These calculated values have been blurred a little, so none is exact

crystal  space group  case  functional  remark  result
wurtzite GaN  P63mc  Fe on Ga's site next to Zn on Ga's site  approximate HSE  -  binding energy for Fe(Ga)^0 + Zn(Ga)^0 -> (Fe(Ga)–Zn(Ga))^0 (positive means attraction) 0.8 eV
tetragonal HfSiO4  I41/amd  Ti(Hf)-V(Si)  approximate HSE  the host may rearrange around Ti_Hf–v_Si(-5); Ti_Hf–v_Si(-5) may not be converged; Ti_Hf–v_Si can rearrange into a lower defect; v_Si(-4) may not be converged; v_Si can rearrange into a lower defect  binding energy for Fermi energy at the conduction band edge (positive means attraction) -1.93 eV
AlN  -  O(N)-Si(Al)  approximate HSE  -  binding energy for O(N)^-1 + Si(Al)^+1 + e⁻ -> (O(N)–Si(Al))^-1 (positive means attraction) 1.74 eV
monoclinic HfO2  P21/c  Ca on Hf's site next to S on O's site  approximate HSE  -  binding energy for Ca(Hf)^-2 + S(O)^0 -> (Ca(Hf)–S(O))^-2 (positive means attraction) 0.26 eV